Surrogate-model predictions

monoclinic ZrO2, complex formed by a scandium atom occupying a zirconium lattice site and a tellurium atom occupying an oxygen lattice site
functional: ML-HSE06 hybrid DFT
remark: shallow levels aren't counted
(5+/3+) thermodynamic transition level above the valence band edge: 0.87 eV

calcium fluoride (CaF2) in Fm-3m, complex formed by a carbon atom occupying a fluorine lattice site and a vacancy on the fluorine sublattice
functional: surrogate HSE06 hybrid DFT
remark: shallow levels aren't counted
(2+/+) thermodynamic transition level above the valence band edge: 4.11 eV

ZnSe in F-43m, Pd migration by the interstitial mechanism, zinc-blende, charge +1
functional: estimated HSE06 hybrid DFT
migration barrier: 0.2 eV

α-quartz SiO2, complex formed by an aluminum atom occupying a silicon lattice site and the nitrogen interstitial
functional: ML-HSE06 hybrid DFT
remark: shallow levels aren't counted
(0/−) thermodynamic transition level above the valence band edge: 4.2 eV

2H-WSe2, complex formed by a carbon atom occupying a selenium lattice site and a selenium interstitial
functional: ML-HSE06 hybrid DFT
remark: shallow levels aren't counted
(0/−) thermodynamic transition level above the valence band edge: 0.72 eV

SiC in F-43m, V_C-mediated S_C diffusion, 3C, charge state 0
functional: estimated HSE06 hybrid DFT
migration barrier: 4.27 eV

beta-Ga2O3 in C2/m, complex formed by a bromine atom occupying an oxygen lattice site and a potassium atom occupying a gallium lattice site
functional: surrogate HSE06 hybrid DFT
association energy (positive if bound) for neutral pair from neutral constituents: 3.79 eV

Si2N2O in Cmc21, vanadium migration by the interstitial mechanism, orthorhombic, charge +1
functional: ML-HSE06 hybrid DFT
migration barrier: 0.51 eV

diamond cubic Si in Fd-3m, interstitial C next to interstitial vanadium (V, which isn't a vacancy)
functional: ML-estimated HSE06 hybrid DFT
remark: shallow levels aren't counted
(+/0) thermodynamic transition level above the valence band edge: 0.77 eV

bixbyite In2O3, complex formed by a tellurium atom occupying an oxygen lattice site and the nitrogen interstitial
functional: surrogate HSE06 hybrid DFT
association energy (positive if bound) for Te_O (q = +2) + N_i (q = +1) ⇌ (Te_O-N_i) (q = +3): 0.21 eV

BAs in F-43m, Ta_i migration, zinc-blende, charge state +1
functional: surrogate r2SCAN meta-GGA
migration barrier: 2.6 eV

ordered Hf0.5Zr0.5O2 in Pc, complex formed by a titanium atom occupying a hafnium lattice site and the iron interstitial, an ordered alloy
functional: surrogate HSE06 hybrid DFT
association energy (positive if bound) for neutral pair from neutral constituents: 0.64 eV

antiferrodistortive SrTiO3, complex formed by a silicon atom occupying a titanium lattice site and a tantalum atom occupying a strontium lattice site
functional: ML-estimated HSE06 hybrid DFT
remark: shallow levels aren't counted
(3+/2+) thermodynamic transition level above the valence band edge: 2.9 eV

zinc telluride (ZnTe) in F-43m, V_Zn-mediated La_Zn diffusion, zinc-blende, charge state -1
functional: estimated r2SCAN meta-GGA
migration barrier: 1.62 eV

zinc blende Si0.5Ge0.5 in F-43m, complex formed by a beryllium atom occupying a silicon lattice site and a gallium atom occupying a silicon lattice site, an ordered alloy
functional: surrogate HSE06 hybrid DFT
association energy (positive if bound) for EF at the VBM: -0.24 eV

corundum (Al2O3), complex formed by a beryllium atom occupying an aluminum lattice site and a carbon atom occupying an aluminum lattice site
functional: ML-HSE06 hybrid DFT
association energy (positive if bound) for neutral pair from neutral constituents: 4.59 eV

sphalerite-type CdTe, complex formed by a carbon atom occupying a cadmium lattice site and a gallium atom occupying a cadmium lattice site
functional: surrogate HSE06 hybrid DFT
association energy (positive if bound) for neutral pair from neutral constituents: 0.25 eV

hafnium oxide (HfO2) in P2_1/c, In_i migration, monoclinic, charge state +1
functional: ML-predicted r2SCAN meta-GGA
migration barrier: 2.19 eV

beta-Si3N4 in P63/m, Y on Si's site next to interstitial N
functional: surrogate HSE06 hybrid DFT
association energy (positive if bound) for Y_Si (q = -1) + N_i (q = -1) ⇌ (Y_Si-N_i) (q = -2): -0.11 eV

hexagonal GaN, complex formed by the sodium interstitial and the sodium interstitial
functional: estimated HSE06 hybrid DFT
association energy (positive if bound) for EF at midgap: -0.31 eV

rhombohedral perovskite LaAlO3, complex formed by a lithium atom occupying an aluminum lattice site and a vacancy on the lanthanum sublattice
functional: estimated HSE06 hybrid DFT
association energy (positive if bound) for EF at midgap: -1 eV

zinc blende InP in F-43m, complex formed by a potassium atom occupying an indium lattice site and the nickel interstitial
functional: estimated HSE06 hybrid DFT
remark: shallow levels aren't counted
(0/−) thermodynamic transition level above the valence band edge: 0.97 eV

rutile GeO2, complex formed by a cadmium atom occupying a germanium lattice site and a potassium atom occupying a germanium lattice site
functional: ML-predicted HSE06 hybrid DFT
association energy (positive if bound) for Cd_Ge (q = -1) + K_Ge (q = -1) ⇌ (Cd_Ge-K_Ge) (q = -2): 0.75 eV

cubic ZnS, complex formed by an arsenic atom occupying a sulfur lattice site and the nitrogen interstitial
functional: ML-estimated HSE06 hybrid DFT
association energy (positive if bound) for neutral pair from neutral constituents: 1.22 eV